About these data: all values are estimated by a machine-learned model of the named method and are neither calculated nor measured. Some random noise has been added.

The surrogate HSE number for the trapping energy (energy released when the neutral cluster binds one more neutral interstitial) of the complex formed when interstitial N joins the vacancy-centred BiV cluster in diamond cubic elemental silicon (#227) is 3.43 eV.
In the surrogate HSE description of diamond-cubic Ge containing the C interstitial attached to a vacant site bordered by three Be in substitutional positions, the incremental binding energy (separate cluster and interstitial minus the combined complex, all neutral) is 4.03 eV.
Using surrogate HSE, we find that the E_bind (positive means attraction) for neutral pair from neutral constituents for N on Ge's site next to Sb on Ge's site in zinc-blende SiGe (F-43m, an ordered alloy) is about 0.3 eV.
Method: surrogate HSE; property: pairing energy (energy released on pairing) for neutral pair from neutral constituents; structure: a pair made of an O interstitial defect and a Zr interstitial defect (O<sub>i</sub>–Zr<sub>i</sub>) in diamond-cubic Ge (Fd-3m); value: 0.7 eV.
The short answer is that the surrogate HSE total association energy (energy released when the vacancy and all dopants come together, all species neutral) for a vacancy with four Bi on neighbouring lattice sites in diamond cubic Si (Fd-3m) is 7.1 eV.
For a dopant-vacancy complex of composition Sb4V in α-Ge, surrogate HSE gives the total neutral-cluster binding energy as 5.89 eV.
Result for a vacancy with one Zn on neighbouring lattice sites in diamond-cubic Ge (Fd-3m) with Ru at an interstitial site attached, surrogate HSE level, interstitial binding energy (relative to the existing neutral cluster and a distant neutral interstitial, positive if bound): 3.1 eV.
The surrogate HSE prediction for the interstitial binding energy (relative to the existing neutral cluster and a distant neutral interstitial, positive if bound) of a complex of one vacancy and three Al on adjoining lattice sites in diamond-cubic Ge (Fd-3m) after capturing Ru at an interstitial site is 2.8 eV.
Evaluating the pairing energy (neutral defects, positive if bound) for the (Hf(Ge)–Sb(Ge)) defect complex in zinc-blende Si0.5Ge0.5 (F-43m, an ordered alloy) with surrogate HSE gives 0.4 eV.
For a vacancy with four Be on neighbouring lattice sites in diamond cubic Si (Fd-3m) after capturing Zr at an interstitial site (remark: all defects neutral), we find the surrogate HSE interstitial trapping energy to be 2.4 eV.
[surrogate HSE] The total binding energy for a vacancy with two Mg and two Se on neighbouring lattice sites in Ge (remark: all defects neutral) is 6.6 eV.
For the binding energy E_b (neutral defects, > 0 is attractive) of Ca on Si's site next to interstitial Sc in diamond cubic Si (Fd-3m), surrogate HSE yields about 3.0 eV.
